Estimates from a network trained on simulations.

We ran ML-r²SCAN+rVV10 with HSE06 band edges on ML GaS/Ag(110) (remark: this method failed a lab check) and found that its Φ$_{Bn}$ is 0.39 eV.